# A fitted model's guesses for known or invented materials

Q: What does ML-r2SCAN+rVV10 give for I4/mcm CuAl2(110) on P-4m2 AlGaAs2(001) [zincblende (100)] (remark: this method failed a lab check)?
A: The work of separation is 1.3 J/m².

Task: estimate the ML-r²SCAN result for Mn3Ta8Ir8Al3Sn5 (R3m).
Answer: shear modulus 94 GPa

Q: What does ML-r²SCAN give for the (010) surface of Li2GeS3 (Cc) (from the bulk band edges)?
A: The ionization energy is 6.4 eV.

Q: What does ML-r2SCAN+rVV10 give for the Sb_Te + Te_Sb antisite pair in Sb3Te4 (R-3m, no. 166) (charge: 0)?
A: The energy to exchange two nearby atoms is 0.2 eV.

Task: estimate the ML-r2SCAN with HSE06 band edges result for Ti on Nb's site in Nb2O5 (C2/m) (in the growth that favours it most) (remark: further charges may be stable).
Answer: formation energy with Fermi level in mid gap 0.4 eV

Task: estimate the ML-HSE06 result for V_Mo in MoSeS (P-3m1, no. 164) (remark: further charges may be stable).
Answer: transition level above valence band (0/-1) 0.4 eV

Q: What does ML-r²SCAN give for lanthanum potassium selenide (LaKSe2) (P3m1, no. 156)?
A: The shear modulus is 17 GPa.

Q: What does ML-r²SCAN give for AgGeSiTe3 (Cm, no. 8) (T = 300 K)?
A: The isotopically pure lattice thermal conductivity is 0.9 W/(m K).